crystal & symmetry & theory & mean field temperature [K] \\
\hline
TlMg₄Mn₆O₁₅ & Im3̄m & ML-r²SCAN & 476 \\